Machine-learning estimates, not calculations

| Crystal | Method | Remark | Result |
|---|---|---|---|
| ZnSe(100) [F4̄3m] on AuBr(001) [P4₂/ncm] | surrogate r2SCAN+rVV10 | - | ideal work of separation (W_sep) 0.3 J/m^2 |
| CuAu(101)/W-terminated W₂B(001) stack | surrogate r2SCAN+rVV10 | this method has passed no lab check, and failed one on pairs that react | separation work 4.2 J/m^2 |
| Nb₃S₄(101̄0) [P6₃/m] on TbMg(110) [Pm3̄m] | surrogate r2SCAN+rVV10 | - | ideal work of separation (W_sep) 2.2 J/m^2 |
| FePt(001) [P4/mmm] on Pd₇Se₂(001) [P2₁/c] | surrogate r2SCAN+rVV10 | - | ideal work of separation (W_sep) 3.7 J/m^2 |
| Pnma BaH2(100) on C2/m PaOBr3(10-1) | surrogate r2SCAN+rVV10 | - | ideal work of separation (W_sep) 0.7 J/m^2 |
| Cu₃Ge(001) [Pmmn] on YGe₃(001) [Cmcm] | surrogate r2SCAN+rVV10 | - | ideal work of separation (W_sep) 1.9 J/m^2 |
| F-43m CuI(110) on Pnma LaYO3(110) | surrogate r2SCAN+rVV10 | - | ideal work of separation (W_sep) 0.5 J/m^2 |
| ZrRh₃(110) [Pm3̄m] on Zr(0001) [P6₃/mmc] | surrogate r2SCAN+rVV10 | - | ideal work of separation (W_sep) 5.2 J/m^2 |
| Mg(0001) [P6₃/mmc] on Sc₂Si₂O₇(110) [C2/m] | surrogate r2SCAN+rVV10 | this method failed a lab check: work of separation | ideal work of separation (W_sep) 0.6 J/m^2 |
| Au(110) [Fm3̄m] on VB(111) [Cmcm] | surrogate r2SCAN+rVV10 | - | ideal work of separation (W_sep) 2.8 J/m^2 |
| CoGa(110) [Pm3̄m] on BaBiO₃(101̄) [C2/m] | surrogate r2SCAN+rVV10 | this method failed a lab check: work of separation | ideal work of separation (W_sep) 2 J/m^2 |
| LiBr(100) [Fm3̄m] on LiI(100) [Fm3̄m] | surrogate r2SCAN+rVV10 | - | ideal work of separation (W_sep) 0.2 J/m^2 |